Surrogate-model predictions for known or invented materials (not first-principles results).

Q: What does ML-r2SCAN+rVV10 give for RuAl(110) bonded to VB(101) (remark: this method failed a lab check)?
A: The ideal work of separation (W_sep) is 4.45 J/m2.